Estimated by a model fitted to DFT

| Formula | Functional | Remark | Result |
|---|---|---|---|
| TaSi2(10-10)/TiS3(001) interface | ML-predicted r2SCAN+rVV10 | this method failed a lab check: work of separation | work of separation per unit area 1.9 J m-2 |
| Fm-3m KCl(100) on Fm-3m SrTe(100) | ML-predicted r2SCAN+rVV10 | - | work of separation per unit area 0.2 J m-2 |
| I4/mmm HfH2(112) on I41/amd Sn(101) | ML-predicted r2SCAN+rVV10 | - | work of separation per unit area 1.8 J m-2 |
| Co3O4(100)/Sr3Ti2O7(001) interface | ML-predicted r2SCAN+rVV10 | - | work of separation per unit area 2.2 J m-2 |
| Ibam V6Si5(010) on P6/mmm NbAu2(10-10) | ML-predicted r2SCAN+rVV10 | - | work of separation per unit area 4.4 J m-2 |
| WSi2(110)/tetragonal BaTiO3(110) interface | ML-predicted r2SCAN+rVV10 | this method failed a lab check: work of separation | work of separation per unit area 1.9 J m-2 |
| YB2(10-11)/CuAl2(101) interface | ML-predicted r2SCAN+rVV10 | - | work of separation per unit area 2.7 J m-2 |
| AuSn(10-11)/Ba2ZnAs2(010) interface | ML-predicted r2SCAN+rVV10 | this method failed a lab check: work of separation | work of separation per unit area 1.2 J m-2 |
| MgCl2(0001)/CaZn2As2(0001) interface | ML-predicted r2SCAN+rVV10 | - | work of separation per unit area 0.2 J m-2 |
| C2/c Cu6Sn5(001) on F-43m GaSb(110) | ML-predicted r2SCAN+rVV10 | this method failed a lab check: work of separation | work of separation per unit area 1.2 J m-2 |
| PtGe2(101)/CoGa3(001) interface | ML-predicted r2SCAN+rVV10 | - | work of separation per unit area 2.6 J m-2 |
| Sn(100)/ThIr5(11-21) interface | ML-predicted r2SCAN+rVV10 | - | work of separation per unit area 3.1 J m-2 |
| LiZn(100)/cubic ZrO2(111) interface | ML-predicted r2SCAN+rVV10 | this method failed a lab check: work of separation | work of separation per unit area 0.9 J m-2 |
| ScNiSb(110)/cubic SrZrO3(100) interface | ML-predicted r2SCAN+rVV10 | - | work of separation per unit area 1.8 J m-2 |
| interface between Cu3Au(111) and Ti-terminated Ti2AlN(0001) (211 MAX structure) | ML-predicted r2SCAN+rVV10 | this method has passed no lab check, and failed one on pairs that react | interface separation energy 4.3 J m-2 |
| PtTe(0001)/Y3Ge4(001) interface | ML-predicted r2SCAN+rVV10 | - | work of separation per unit area 1.2 J m-2 |
| cubic C(111)/SiO2(101) (I-42d) interface | ML-predicted r2SCAN+rVV10 | - | work of separation per unit area 2.5 J m-2 |
| P63/mmc WB2(0001) on P63mc PbI2(0001) [4H polytype] | ML-predicted r2SCAN+rVV10 | this method failed a lab check: work of separation | work of separation per unit area 1.1 J m-2 |
| P63/mmc RhTe(10-10) on P63/mmc Ta2AlC(0001) | ML-predicted r2SCAN+rVV10 | - | work of separation per unit area 3.7 J m-2 |
| Pm-3m LaMg(111) on Pnma Cr3C2(001) | ML-predicted r2SCAN+rVV10 | - | work of separation per unit area 2.6 J m-2 |
| Pm-3m ScAl3(100) on P-6m2 WC(11-20) | ML-predicted r2SCAN+rVV10 | - | work of separation per unit area 3.5 J m-2 |
| Ag(100)/Ta3I7(001) interface | ML-predicted r2SCAN+rVV10 | this method failed a lab check: work of separation | work of separation per unit area 0.5 J m-2 |
| P4mm BaTiO3(110) on P-4m2 Si3Ge(110) [diamond structure (100)] | ML-predicted r2SCAN+rVV10 | - | work of separation per unit area 1.5 J m-2 |
| Cu2SnTe3(010)/TiRu(100) interface | ML-predicted r2SCAN+rVV10 | - | work of separation per unit area 2.6 J m-2 |